Ni₈ScCa₃ [R3m] was studied in ML-r2SCAN meta-GGA, where its smallest intraband plasma frequency equals 3.0 eV.
Within ML-r2SCAN meta-GGA, Ir8CuGa2 [C2/m] is found to have a smallest intraband plasma frequency of 2.7 eV.
Within ML-r2SCAN meta-GGA, Ni₃Fe₂Ge [Cmmm] is found to have a smallest intraband plasma frequency of 4.1 eV.
Within ML-r2SCAN meta-GGA, BaAu3Al [Immm] is found to have a smallest intraband plasma frequency of 3.3 eV.